Estimates, from a fitted model

Columns: ML-estimated band gap [electronvolts]; ML-estimated shear modulus [gigapascals]; ML-estimated volume per atom [Å³]
C6Br6: 3.58 6.4 21.3
Mg0.9Co0.1Se: 2.79 31.8 21.6
Pt0.1Cu0.9O: 1.28 38.7 10.53
Y0.96Yb0.04H3: 2.55 49.4 9.60
Na2Pr2FePSe7: 1.38 16.6 25.4
Zn7GeSe5Cl: 2.07 22.7 22.8
YBr0.04Cl2.96: 6.22 9.4 30.9
Ag1.14Eu6Si5.86S16: 2.24 22.7 23.1
CdTe0.85Se0.15: 1.41 14.5 32.5
Mn3OsF16: 2.15 11.7 13.69
GeH8Br2N4: 4.40 9.3 11.58
Sr3Al2As4: 1.57 29.5 26.7
Sb2InTe4Br: 0.79 14.5 32.0
SrFeTe0.2O2.8: 2.13 60 12.79
Cu1.5Ag0.5MnSnS4: 1.56 22.0 21.2
La3Ga9Ge2O22: 4.78 52 12.45
K6Na2ReMo4O18: 2.44 18.2 16.12
PrOs3CN2Cl13: 2.29 6.9 25.9
Ba3Sc2K2Te2O5: 2.90 26.0 22.8
TbSnAsSe: 0.33 30.0 25.5
CdSiAs1.8Sb0.2: 1.41 32.0 24.0
Si3As3Rh: 1.24 67 18.23
CdSn2P2O10: 4.43 51 12.50
Cs8Ge3Pb2Cl24: 3.53 6.2 31.0